These calculated values have been blurred a little, so none is exact

Q: What does approximate hybrid DFT (HSE06) give for a vacancy of O next to interstitial H in HfO2 in Pca21?
A: The association energy ((V_O-Hᵢ)³⁺ formed from V_O²⁺ + Hᵢ⁺, isolated defects minus complex) is -0.08 eV.